Machine-learning estimates, not calculations

| compound | theory | remark | work of separation [J/m²] |
|---|---|---|---|
| hexagonal Zr5Al3C (10-10)/tetragonal ZnSnAs2 (110) | ML-predicted r²SCAN+rVV10 | this method failed a lab check: work of separation | 2.3 |
| Pm-3m Ti3AlN(111) on P-3m1 ZrSe2(0001) | ML-predicted r²SCAN+rVV10 | this method failed a lab check: work of separation | 1.66 |
| cubic NbC (100)/cubic SiC2N4 (100) | ML-predicted r²SCAN+rVV10 | this method failed a lab check: work of separation | 1.07 |
| Fm-3m DyH2(110) on P2/c LuTaO4(010) | ML-predicted r²SCAN+rVV10 | this method failed a lab check: work of separation | 1.11 |
| Pm-3m BaNbO3(110) on I4/mmm ZrAl3(001) | ML-predicted r²SCAN+rVV10 | - | 1.61 |
| hexagonal NbN (10-10)/orthorhombic Li2PdO2 (011) | ML-predicted r²SCAN+rVV10 | this method failed a lab check: work of separation | 0.87 |
| Im-3m Li(100) on Fm-3m Ag(111) | ML-predicted r²SCAN+rVV10 | - | 1.57 |
| R32 Ni3Se2(10-11) on P42/mnm MgF2(100) | ML-predicted r²SCAN+rVV10 | this method failed a lab check: work of separation | 0.28 |
| body-centered tetragonal In (110)/tetragonal BPO4 (100) | ML-predicted r²SCAN+rVV10 | this method failed a lab check: work of separation | 0.28 |
| α-W (111)/trigonal La2O3 (01-11) | ML-predicted r²SCAN+rVV10 | this method failed a lab check: work of separation | 1.74 |
| orthorhombic Cu3Sn (001)/cubic CsCl (110) | ML-predicted r²SCAN+rVV10 | this method failed a lab check: work of separation | 0.32 |
| cubic BaZrO3 (100)/cubic AgSbF6 (100) | ML-predicted r²SCAN+rVV10 | - | 1.1 |
| monoclinic ZrTe3 (001)/β-PbF2 (110) | ML-predicted r²SCAN+rVV10 | this method failed a lab check: work of separation | 0.26 |
| bcc Mo (111)/orthorhombic MgB4 (100) | ML-predicted r²SCAN+rVV10 | this method failed a lab check: work of separation | 3.4 |
| tetragonal Nb5Se4 (110)/hexagonal ZrB2 (0001) | ML-predicted r²SCAN+rVV10 | - | 2.68 |
| hexagonal MnAs (10-11)/tetragonal Nb5Se4 (110) | ML-predicted r²SCAN+rVV10 | - | 1.43 |
| film of CuPd (110) on Si-terminated CoSi (111) | ML-predicted r²SCAN+rVV10 | this method has passed no lab check, and failed one on pairs that react | 3.55 |
| stannite Cu2CdGeTe4 (001)/cubic CoO (100) | ML-predicted r²SCAN+rVV10 | - | 0.89 |
| hexagonal TaSi2 (0001)/hexagonal PbI2 (0001) [4H polytype] | ML-predicted r²SCAN+rVV10 | this method failed a lab check: work of separation | 0.82 |
| CsCl-type LiTl (100)/tetragonal Ta2Ni (101) | ML-predicted r²SCAN+rVV10 | - | 2.4 |
| Im-3m Ta(111) on P4/mmm TiAl(110) | ML-predicted r²SCAN+rVV10 | - | 3.64 |
| hexagonal LaSeF (10-12)/monoclinic As2S3 (010) | ML-predicted r²SCAN+rVV10 | - | 0.48 |
| P42/n Zr3Si(100) on P4/nmm BiOI(001) | ML-predicted r²SCAN+rVV10 | this method failed a lab check: work of separation | 1.03 |
| C15 LuIr2 (100)/hexagonal Pt2Si3 (10-10) | ML-predicted r²SCAN+rVV10 | - | 3.54 |